Rough figures, taken from calculations and perturbed at random

monoclinic ZrO<sub>2</sub> (space group P2<sub>1</sub>/c, monoclinic), complex of F at an interstitial site and a Nb dopant on a Zr site by approximate HSE06 (remark: Nb_Zr–F_i(+2) can rearrange into a lower defect; Nb_Zr–F_i(+2) is lower with its parts further apart; Nb_Zr–F_i can rearrange into a lower defect; the host may rearrange around Nb_Zr–F_i(+2); F_i(+1) can rearrange into a lower defect; F_i can rearrange into a lower defect) → binding energy (positive if they attract) (Nb_Zr(+1) + F_i(+1) → Nb_Zr–F_i(+2)) -0.12 eV
HfSiO4 (space group I41/amd), Ti on Hf's site next to a vacancy of O by approximate HSE06 → binding energy (positive if they attract) (Fermi level at mid-gap) 0.56 eV
monoclinic Ga<sub>2</sub>O<sub>3</sub>, complex of a Li dopant on a Ga site and an Al dopant on a Ga site by approximate HSE06 → binding energy (positive if they attract) (Al_Ga(0) + Li_Ga(-2) → Al_Ga–Li_Ga(-2)) 0.22 eV
monoclinic HfO<sub>2</sub> (space group P2<sub>1</sub>/c, monoclinic), complex of a Si dopant on a Hf site and a Ba dopant on a Hf site by approximate HSE06 → binding energy (positive if they attract) (Fermi level at mid-gap) 1.64 eV
ZnO, complex of the Zn vacancy and an In dopant on a Zn site by approximate HSE06 → binding energy (positive if they attract) (In_Zn(+1) + v_Zn(-1) → In_Zn–v_Zn(0)) 0.69 eV
molybdenite (MoS<sub>2</sub>) (space group P6<sub>3</sub>/mmc, hexagonal), sulfur divacancy by approximate HSE06 → binding energy (positive if they attract) (v_S(-1) + v_S(0) → v_S–v_S(-1)) -0.02 eV
cubic Y2O3 (space group Ia-3), Hf on Y's site next to interstitial O by approximate HSE06 → binding energy (positive if they attract) (between neutral defects) 3.04 eV
GaN, complex of an In dopant on a Ga site and a Fe dopant on a Ga site by approximate HSE06 → binding energy (positive if they attract) (Fe_Ga(0) + In_Ga(0) → Fe_Ga–In_Ga(0)) 0.29 eV
zinc-blende SiC, complex of the C vacancy and a N dopant on a C site by approximate HSE06 → binding energy (positive if they attract) (N_C(+1) + v_C(0) + e⁻ → N_C–v_C(0)) 0.66 eV
GaAs, complex of a Zn dopant on a Ga site and a Ga antisite on the As site by approximate HSE06 → binding energy (positive if they attract) (Fermi level at mid-gap) 0.66 eV
ordered Hf<sub>0.5</sub>Zr<sub>0.5</sub>O<sub>2</sub> (space group Pc, monoclinic), complex of a W dopant on a Hf site and a Ga dopant on a Hf site, ordered alloy by approximate HSE06 (remark: a level of Ga_Hf–W_Hf may be missing) → binding energy (positive if they attract) (Ga_Hf(-1) + W_Hf(+2) → Ga_Hf–W_Hf(+1)) 0.09 eV
bixbyite Sc<sub>2</sub>O<sub>3</sub>, complex of H at an interstitial site and H at an interstitial site by approximate HSE06 → binding energy (positive if they attract) (H_i(-1) + H_i(-1) → H_i–H_i(-2)) 0.19 eV
h-BN, complex of the B vacancy and a Be dopant on a B site by approximate HSE06 (remark: Be_B–v_B can rearrange into a lower defect; v_B can rearrange into a lower defect) → binding energy (positive if they attract) (Be_B(-1) + v_B(0) → Be_B–v_B(-1)) 1.03 eV
AlN, complex of a Mg dopant on an Al site and a B dopant on an Al site by approximate HSE06 → binding energy (positive if they attract) (between neutral defects) 0.55 eV
rutile SnO2 (space group P42/mnm), In on Sn's site next to Nb on Sn's site by approximate HSE06 → binding energy (positive if they attract) (In_Sn(0) + Nb_Sn(+1) → In_Sn–Nb_Sn(+1)) 0.22 eV
CuAu-I ordered InGaAs2 (space group P-4m2), Be on Ga's site next to interstitial H, an ordered alloy by approximate HSE06 → binding energy (positive if they attract) (Fermi level at the conduction band's bottom) 0.13 eV